Estimates for ideal, clean interfaces

ML-predicted r²SCAN+rVV10 gives Sr(001) bonded to molybdenum disilicide-type WSi₂(110) (remark: this method has passed no lab check, and failed one on pairs that react) a separation work of 1.67 J m-2.